TiAl (101)/CaMoO$_{4}$ (112) | ML-r2SCAN+rVV10 with HSE06 band edges | electron barrier height: 0.51 eV
Be (0001)/BAs (110) | ML-r2SCAN+rVV10 with HSE06 band edges | electron barrier height: 1.42 eV
In(101) on BaWO4(001) (scheelite structure) | ML-r2SCAN+rVV10 with HSE06 band edges | electron barrier height: 1.84 eV
Ni(111) on ZnO(11−20) (wurtzite structure) | ML-r2SCAN+rVV10 with HSE06 band edges | electron barrier height: 0.20 eV
CuZn(110) on KCl(110) (rock salt structure) | ML-r2SCAN+rVV10 with HSE06 band edges | electron barrier height: 2.99 eV
AgMg (110)/ZnAl$_{2}$O$_{4}$ (001) | ML-r2SCAN+rVV10 with HSE06 band edges | electron barrier height: 1.72 eV
Co (0001)/ThO$_{2}$ (110) | ML-r2SCAN+rVV10 with HSE06 band edges | electron barrier height: 2.95 eV
Re (0001)/CaO (001) | ML-r2SCAN+rVV10 with HSE06 band edges | electron barrier height: 2.47 eV